Estimated by a model fitted to DFT

bixbyite In2O3 [Ia-3], Ba on In's site next to K on In's site
functional: ML-predicted HSE06
complex binding energy (energy released on pairing) for neutral pair from neutral constituents: 1.16 eV

wurtzite zinc(II) oxide [P63mc, No. 186], complex formed by a boron substitutional on zinc and a chlorine substitutional on oxygen
functional: surrogate HSE06
complex binding energy (energy released on pairing) for neutral pair from neutral constituents: -0.3 eV

zinc monoselenide [No. 216], P hopping between interstitial positions, zinc-blende, 1- charge state
functional: estimated r2SCAN
migration barrier: 0.93 eV

baddeleyite-type hafnium(IV) oxide, W(Hf)–Li(i) pair
functional: ML-predicted HSE06
remark: shallow levels aren't counted
(+3/+2) charge transition level above the VBM: 2.63 eV

GeO2 [P3121], Fe migration by the interstitial mechanism, α-quartz, charge 0
functional: surrogate r2SCAN
migration barrier: 0.42 eV

4H-SiC [P63mc], Al on C's site next to Cl on C's site
functional: estimated HSE06
remark: shallow levels aren't counted
(+1/0) charge transition level above the VBM: 2.5 eV

wurtzite gallium mononitride, Si(Ga)–V(N) pair
functional: ML-estimated HSE06
complex binding energy (energy released on pairing) for Si(Ga)[+1] + V(N)[+1] -> (Si(Ga)–V(N))[+2]: -0.93 eV

α-quartz SiO2 [P3221], Se on O's site next to interstitial Li
functional: ML-HSE06
complex binding energy (energy released on pairing) for Se(O)[0] + Li(i)[−1] -> (Se(O)–Li(i))[−1]: 1.12 eV

tetragonal rutile tin(IV) oxide, Cd(Sn)–In(Sn) pair
functional: ML-predicted HSE06
remark: shallow levels aren't counted
(−2/−3) charge transition level above the VBM: 1.89 eV

ordered Hf0.5Zr0.5O2 [No. 7], W(Hf)–Li(i) pair, chemically ordered alloy
functional: surrogate HSE06
complex binding energy (energy released on pairing) for Fermi level at the host's own trapped hole's level: 0.03 eV

monoclinic zirconium(IV) oxide, Sn(Zr)–O(i) pair
functional: ML-estimated HSE06
remark: shallow levels aren't counted
(+1/0) charge transition level above the VBM: 1.06 eV

wurtzite aluminium nitride [No. 186], As(N)–Y(Al) pair
functional: surrogate HSE06
complex binding energy (energy released on pairing) for EF at midgap: -0.19 eV

cubic boron nitride, Be(B)–W(B) pair
functional: ML-HSE06
remark: shallow levels aren't counted
(+1/0) charge transition level above the VBM: 3.16 eV

α-aluminum(III) oxide [No. 167], N(O)–Re(Al) pair
functional: estimated HSE06
remark: shallow levels aren't counted
(+1/0) charge transition level above the VBM: 3.88 eV

zinc-blende gallium monophosphide [No. 216], C(P)–Mg(Ga) pair
functional: surrogate HSE06
complex binding energy (energy released on pairing) for EF at midgap: -0.36 eV

zinc-blende boron monoarsenide, Cl(As)–V(As) pair
functional: ML-predicted HSE06
complex binding energy (energy released on pairing) for Cl(As)[+1] + V(As)[0] -> (Cl(As)–V(As))[+1]: 1.3 eV

B1 magnesium monoxide, C(Mg)–S(O) pair
functional: ML-predicted HSE06
complex binding energy (energy released on pairing) for C(Mg)[+2] + S(O)[+2] -> (C(Mg)–S(O))[+4]: 1.26 eV

zircon-type hafnium(IV) silicate, C(O)–W(Hf) pair
functional: estimated HSE06
remark: shallow levels aren't counted
(+4/+2) charge transition level above the VBM: 1.97 eV

beta-trisilicon tetranitride [No. 176], Al(Si)–S(N) pair
functional: ML-estimated HSE06
remark: shallow levels aren't counted
(+1/0) charge transition level above the VBM: 0.16 eV

elemental silicon-I, Cr(i)–H(i) pair
functional: ML-HSE06
complex binding energy (energy released on pairing) for neutral pair from neutral constituents: 2.1 eV